Neural-network predictions for possibly hypothetical materials (not calculations):

Nb2TiN (space group Cmcm), (010) surface by ML-DFT (r2SCAN) → WF 4.01 eV
BaSrB4C4(011) slab (space group P2/c) by ML-DFT (r2SCAN) → WF 2.82 eV